# Output of a DFT surrogate for known or invented materials (not calculations)

Fr3KBi2O5 in Cm / ML-r2SCAN+rVV10 / electron density of states mass: 3.1 m_e
C32H26Mn2P4O10 in P-1 / ML-r2SCAN+rVV10 / electron density of states mass: 7.5 m_e
Cs2RuCl5F in C2/c, #15 / ML-r2SCAN+rVV10 / electron density of states mass: 21.3 m_e
TlGeAsO6 in P321 / ML-r2SCAN+rVV10 / electron density of states mass: 0.213 m_e
Ti3SeBr7 in P3, #143 / ML-r2SCAN+U / electron density of states mass: 8.2 m_e
Cs3Bi(AsO4)2 in P-3m1, #164 / ML-r2SCAN / electron density of states mass: 0.49 m_e
Pa2BeZn3Sn4Se12 in I-4 / ML-r2SCAN+rVV10 / electron density of states mass: 9.6 m_e
Tl2NaPuCl6 in P21/c, #14 / ML-r2SCAN+rVV10 / electron density of states mass: 14.0 m_e
InMoO4 in P-3m1, #164 / ML-r2SCAN+U / electron density of states mass: 8.5 m_e
Sr12Am3Nb3O32 in C2/c, #15 / ML-r2SCAN / electron density of states mass: 10.7 m_e
LiBaSb in P63/mmc, #194 / ML-r2SCAN+rVV10 / electron density of states mass: 1.09 m_e
KBe4SbO7 in P63mc / ML-r2SCAN+U / electron density of states mass: 0.54 m_e
K2WSe4 in Pnma / ML-r2SCAN+rVV10 / electron density of states mass: 1.25 m_e
C16H15NOSi in P1 / ML-r2SCAN+rVV10 / electron density of states mass: 6.2 m_e
YWTiO6 in Cc, #9 / ML-r2SCAN+U / electron density of states mass: 5.6 m_e
CaSiAs2S6 in P4/m / ML-r2SCAN+rVV10 / electron density of states mass: 2.00 m_e